Nb5S2 [C2/c] by ML-r²SCAN → stiffness coefficient c13 139 GPa
SrAuBi [P63/mmc] by ML-r2SCAN+rVV10 → stiffness coefficient c13 23 GPa
Sc2PO [R-3m] by ML-r²SCAN → stiffness coefficient c13 79 GPa
hexagonal YVB4 [P6/mmm] by ML-r²SCAN → stiffness coefficient c13 96 GPa
tetragonal Nb2In9Rh4Au [I4/mmm] by ML-r²SCAN → stiffness coefficient c13 96 GPa
trigonal Ag3Sn6As [P-3m1] by ML-r²SCAN → stiffness coefficient c13 44 GPa
trigonal Fe10Zn7 [P-31m] by ML-r²SCAN → stiffness coefficient c13 69 GPa
Eu5Mg6Sn9P5 [P3m1] by ML-r²SCAN → stiffness coefficient c13 24 GPa
Sr2Sn4Ge2PtRh [R-3m] by ML-r²SCAN → stiffness coefficient c13 50 GPa
PrThRh2 [Amm2] by ML-r²SCAN → stiffness coefficient c13 86 GPa
MgMnGa2O6 [R3] by ML-r2SCAN+U → stiffness coefficient c13 121 GPa
orthorhombic Y5PtSb2 [Pbam] by ML-r2SCAN+rVV10 → stiffness coefficient c13 47 GPa
NH4HoHP3O10 [Cc] by ML-r2SCAN+rVV10 → stiffness coefficient c13 31 GPa
tetragonal Ta2FeMn9 [P4/mmm] by ML-r²SCAN → stiffness coefficient c13 75 GPa
monoclinic YHfZrZn9 [Pm] by ML-r²SCAN → stiffness coefficient c13 62 GPa
monoclinic Zr3MgN [Pm] by ML-r²SCAN → stiffness coefficient c13 62 GPa
triclinic LiScV2O7 [P1] by ML-r²SCAN → stiffness coefficient c13 53 GPa
orthorhombic NdGaRh3 [Cmcm] by ML-r²SCAN → stiffness coefficient c13 122 GPa
monoclinic CaTa2B4O12 [C2/c] by ML-r²SCAN → stiffness coefficient c13 78 GPa
tetragonal La2RhMn3Al4 [P-4m2] by ML-r²SCAN → stiffness coefficient c13 56 GPa
tetragonal CaTi2Pd9 [P4/mmm] by ML-r²SCAN → stiffness coefficient c13 127 GPa
monoclinic ordered ZrTe1.5S1.5 [Pm] by ML-r2SCAN+rVV10 → stiffness coefficient c13 11 GPa
CdZnSi2P4 [I-4] by ML-r²SCAN → stiffness coefficient c13 68 GPa
rhombohedral MgCo4Rh3 [R-3m] by ML-r²SCAN → stiffness coefficient c13 102 GPa